Machine-learning estimates for real and hypothetical materials (not simulated directly)

non-crystalline Si₂₄Ge₁₁As₇S₅₈ by an ML model of a learned potential => density 2.1 g/cm^3
Cmcm AgCuS(010) on F4̄3m AlSb(110) by ML-r2SCAN+rVV10 with HSE06 band edges => valence band discontinuity ΔEv (positive if higher in the film) -0.2 eV